Learned estimates of DFT results for real and hypothetical materials:

At the ML-r²SCAN+rVV10 and r²SCAN level, C12H24I2CaN6O7 (space group C2, #5) shows an elastic stiffness C13 of 14 GPa.

According to ML-r²SCAN, ordered Al0.5In0.5Ir (space group Fm-3m, #225) has a lightness (L*) of 74.0.

According to ML-r²SCAN, ZnAlZr3 (space group P4/m, #83) has a Fermi-level density of states of 0.76 per eV per atom.

According to ML-r²SCAN+rVV10, Au (111) in contact with ThO2 (110) (remark: this method failed a lab check) has a contact angle θ of 108 degrees.

At the ML-r²SCAN level, RuPd6V (space group P4/mmm, #123) shows a best-axis ρλ of 9.9 ×10⁻¹⁶ Ω m².

At the ML-r²SCAN+rVV10 level, Ca5In4Te4S7 (space group Imm2) shows an elastic stiffness C33 of 52 GPa.

According to ML-r²SCAN, Sn2AlTi5 (space group I4/mcm, #140) has an interband ε2 averaged over 800–2500 nm of 34.5.

At the ML-r²SCAN level, Mg2CdK3F9 (space group P-3m1, #164) shows an energy separation to the next conduction band of 3.38 eV.